1. Y4Te3Se4 [C2/m]: ML-r2SCAN and r2SCAN+rVV10 ε(0) 16.4
2. KCo2Te2 [Cmmm]: ML-r2SCAN and r2SCAN+rVV10 ε(0) 13.8
3. Bi2MoSbO8 [Cmmm]: ML-r2SCAN+U and HSE06 ε(0) 48.5
4. Ag2Al2Te3S [C2]: ML-r2SCAN and r2SCAN+rVV10 ε(0) 9.2
5. NaBa2AlO4 [P63mc]: ML-r2SCAN and HSE06 ε(0) 14.5
6. Ga4Sn2RuCr2O9 [I4/mmm]: ML-r2SCANh ε(0) 15.7
7. Cs3SbS4 [I-42d]: ML-r2SCAN and r2SCAN+rVV10 ε(0) 7.1
8. KTaTi2Al2Cd2O12 [P1]: ML-r2SCANh ε(0) 27.9
9. Ba7GdAlZrTi6O24 [R3m]: ML-r2SCAN ε(0) 56.2
10. GeWO4 [C2/c]: ML-r2SCAN+U and HSE06 ε(0) 26.4
11. NaLi4Zr3NbO11 [Pnma]: ML-r2SCAN and HSE06 ε(0) 25.0
12. GeTaN3 [P21]: ML-r2SCAN ε(0) 16.2
13. La2NiO2Se2 [P-4m2]: ML-r2SCAN ε(0) 21.8
14. Y2TiVGe2O11 [P1]: ML-r2SCAN ε(0) 18.1
15. Ba5Na10Hf2Ge3O20 [I4mm]: ML-r2SCAN and r2SCAN+rVV10 ε(0) 12.6
16. NaPb2HO3 [R-3m]: ML-r2SCAN+U and HSE06 ε(0) 14.9
17. Nd2SeO6 [F-43m]: ML-r2SCANh ε(0) 12.9
18. LiGdMo2O8 [P2/c]: ML-r2SCAN and PBEsol+U ε(0) 15.4
19. CsAg2VO4 [I-42m]: ML-HSE06 ε(0) 8.7
20. Li2CaP2O7 [R32]: ML-r2SCAN ε(0) 7.0
21. SrSnO2 [P21/c]: ML-r2SCAN and r2SCAN+rVV10 ε(0) 12.1
22. Gd2Zn2O5 [C2/m]: ML-r2SCAN ε(0) 18.5
23. Ba2Sr4SiSb6Te2 [R3]: ML-r2SCAN and r2SCAN+rVV10 ε(0) 14.2
24. NiMo2O4 [Pnma]: ML-r2SCAN+U and HSE06 ε(0) 12.4